README: all listed values are machine-learned estimates of what the stated method would give and should not be cited as calculations or measurements. Some random noise has been added.

When Sn (white tin) on Si(110) with In substituting for Si at the interface (remark: an idealized interface) is treated with ML-estimated r2SCAN, the segregation energy per dopant atom is -0.9 eV.
Next is Se at a site normally held by Si at an interface site in the Ir2Si/Si(111) stack (remark: an idealized interface), where ML-estimated r2SCAN puts the solute segregation energy (energy with the dopant at its preferred interface site less that with it in the semiconductor) at -2.08 eV.
Entry for the 1NN complex of the Ru-on-W substitution with Si at a site normally held by S in monolayer WS2 (remark: all defects neutral): ML-estimated HSE06 defect-pair binding energy = 1.7 eV.
Applied to an extra vanadium atom between lattice sites immediately neighbouring the C_N substitutional defect in GaN (remark: all defects neutral), ML-estimated HSE06 gives the defect-pair binding energy as 4.3 eV.
